Learned estimates of DFT results for known or invented materials

## amorphous Si0.8In0.2O1.9 on GaAs
ML-r²SCAN with hybrid band edges results
remark: a learned potential made the glass; this method failed a lab check
conduction band offset (CBO, barrier for electrons): 1.77 eV

## Lu3Ta on amorphous Al2O3
ML-DFT-r2SCAN results
remark: a learned potential made the glass
unrelaxed W_sep: 4.14 J m-2

## interface of YInO3 with Ba0.5Pb0.5Zr0.5Ge0.5O3 (substrate: NaNbO3(001))
an ML model of a dielectric-dependent hybrid+SOC results
remark: this method failed a lab check
valence band step from Ba0.5Pb0.5Zr0.5Ge0.5O3 to YInO3: -0.26 eV

## glassy (Ta2O5)0.343(TiO2)0.54(La2O3)0.117
ML-r²SCAN+rVV10 results
remark: a learned potential made the glass
Young's modulus (Y): 97 GPa